* YMg4Sc3Cr6Fe2 (space group Cm): ML-r2SCAN modulus of rigidity (G) 35.7 GPa
* (100)-oriented Ca3TiZr2N6 surface (space group C2/m), from the bulk band edges: ML-r2SCAN IP 3.27 eV
* (0001)-oriented Li2Y2FeS5 surface (space group P-3m1): ML-r2SCAN+rVV10 IP 3.55 eV
* Te2SO7(010) deposited on Si3Ge(112) [diamond structure (110)]: ML-r2SCAN+rVV10 (remark: this method failed a lab check) work of interfacial separation 0.56 J/m²
* GaP/In0.125Ga0.875As0.6875Sb0.3125 heterojunction, strained to GaAs (001): ML-HSE06 with spin–orbit coupling (remark: this method failed a lab check) hole barrier from GaP into In0.125Ga0.875As0.6875Sb0.3125 -0.81 eV
* Fr12PdIr3F28 (space group Immm): ML-r2SCAN ΔEf -2.47 eV per atom
* Tl3Pm2LuTe6 (space group C2/m), single Lu ↔ Pm site swap, charge: 0: ML-r2SCAN+rVV10 formation energy of a pair of neighbouring anti-site defects 0.02 eV
* La4SiAg4P2O7 (space group P21): ML-r2SCAN static εr 22.1
* CaLa2O4 (space group I-42m): ML-r2SCAN+rVV10, averaged at 300 K avg. mh* 2.12 m₀
* NbNi3 on β-Ga2O3(-201): ML-r2SCAN specific interfacial energy 0.79 J/m²
* NdLu2H3O3 (space group I-4m2): ML-r2SCAN modulus of rigidity (G) 79 GPa
* VTaAl6 (space group P4/mmm): ML-r2SCAN estimated band gap Eg 0.00 eV